Be2NiSiSe4 (I-4), (100) surface by ML-r²SCAN+rVV10 -> ionization potential 5.1 eV
Au2SbS2 (C2/m) by ML-r²SCAN+rVV10 -> formation energy -0.1 eV/atom
Ti2IrSi2 (P4/mbm) by ML-DFT (r2SCAN) -> formation energy -0.9 eV/atom
CrBr3 homobilayer by ML-r²SCAN+rVV10 (remark: this method failed a lab check) -> work of separation 0.20 J/m²
C26H32N2O13 (C2) by ML-r²SCAN+rVV10 -> predicted band gap 3.4 eV
Co2B/AlN(0001) metal-semiconductor junction by ML-DFT (r2SCAN) -> interface energy 2.9 J/m²
amorphous Si77P14Zr9 oxide by ML-r²SCAN with HSE06's shift (remark: a learned potential made the glass; this method failed a lab check) -> predicted Tauc gap 6.3 eV
ScB12/O-terminated diamond(111) metal-semiconductor junction by ML-r²SCAN with HSE06 band edges (remark: this method failed a lab check) -> electron barrier 3.2 eV
alpha-chromium, Cu as a dilute alloying solute by ML-DFT (r2SCAN) -> heat of solution from its element 0.9 eV
Mn4TiTc3O12 (P2_1) by ML-r²SCAN+U -> electron effective mass 7 m_e
Re2RuZn2P3 (Pmc21) by ML-r²SCAN+rVV10 -> bulk modulus 199 GPa
Ti4N2SbTe (P-6m2) by ML-DFT (r2SCAN) -> plasma frequency 4.1 eV
Pd(O2)I (C222_1) by ML-r²SCAN+U (remark: without LO-TO splitting) -> highest zone-center phonon 687 cm-1
Sn6PTe3S2 (P3m1) by ML-r²SCAN+rVV10 -> plasma frequency 2.9 eV
amorphous SiO2/HfO2 with an oxide layer of 75% Cs and 25% Ba by ML-DFT (r2SCAN) (remark: a learned potential made the glass; this method failed a lab check; the HfO2 is largely crystalline) -> threshold shift -2.08 V
BaNi3O6(010) surface (C2/m) by ML-r²SCAN+U -> ionization potential 5.0 eV